Compound; Symmetry; Case; Theory; Remark; Result
La2Pt4In3; C2/m, #12; -; ML-r2SCAN; -; shear modulus G 27.7 GPa
film of cubic GaAs(110) on hexagonal YCuO2(10-10); -; -; ML-r²SCAN+rVV10; this method failed a lab check; ideal work of separation (W_sep) 0.67 J m⁻²
bct In; -; isolated Ru solute atom; ML-r2SCAN; -; solution energy relative to the elemental solute 1.27 eV
Sc3Ni3N; Fd-3m; (311) surface; ML-PBEsol; -; E_surf 2.04 J m⁻²